Compound  Space group  Functional  Result
Li4CaCd12In12  I-43m  ML-DFT-r2SCAN  lowest plasmon energy 10.5 eV
Nb3Si2(100) [P4/mbm]/GaAs(110) [F-43m]  -  ML-r²SCAN+rVV10  shortest interatomic distance across the interface 2.40 Å